Machine-learning estimates for real and hypothetical materials:

Calculations on monoclinic Cl6O10Sr13 (C2/c) with ML-r2SCAN yield a mean electron mass of 0.5 electron masses.
With ML-r2SCAN, we obtain for cubic elpasolite Cs2F6KY a mean electron mass of 0.5 electron masses.